A fitted model's guesses (not simulated directly):

With ML-r²SCAN, we obtain for a RbTi<sub>3</sub>Au<sub>2</sub>(10-10) slab in No. 191 a surface energy γ of 0.67 J/m².